Compound; Space group; System; Method; Remark; Acceptor ionization energy (-/0) [eV]
ordered Cd0.5Zn0.5GeAs0.5P1.5; P1; phosphorus-site vacancy (VP); ML-hybrid DFT (HSE06); further charges may be stable; 0.7
NbBiO4; Pna2_1; niobium self-interstitial (Nb_i); ML-DD-RSH-CAM; further charges may be stable; 4.0
Sr2O(CN2); R-3m; nitrogen-site silicon (SiN); ML-hybrid DFT (HSE06); further charges may be stable; 2.6
MgTiIrAl; F-43m; aluminum-site vacancy (VAl); ML-hybrid DFT (HSE06); further charges may be stable; 0.0